Machine-learning estimates, not calculations

{"formula": "B1 magnesium monoxide", "case": "S_O–V_O complex", "xc": "ML-HSE", "remark": "shallow levels aren't counted", "transition level above valence band (+2/+1) [eV]": 2.89}
{"formula": "HfO2", "sg": "P21/c", "case": "N migration by the vacancy mechanism, monoclinic, on O's site, paired with a vacancy of O, charge -1", "xc": "ML-predicted r²SCAN", "migration barrier [eV]": 3.06}
{"formula": "alpha-gallium mononitride", "case": "As_N–F_i complex", "xc": "estimated HSE", "binding energy (positive if they attract) (Fermi level at the valence band's top) [eV]": 1.68}
{"formula": "h-boron nitride", "sg": "P63/mmc", "case": "F_N–Ge_B complex", "xc": "ML-predicted HSE", "remark": "shallow levels aren't counted", "transition level below conduction band (0/-1) [eV]": 1.42}